Estimates for ideal, clean interfaces

surrogate r2SCAN+rVV10 run on Y₄C₅(010) [Pbam]/Pd₂Si(0001) [P6̄2m] junction finished: work of separation = 2.89 J/m²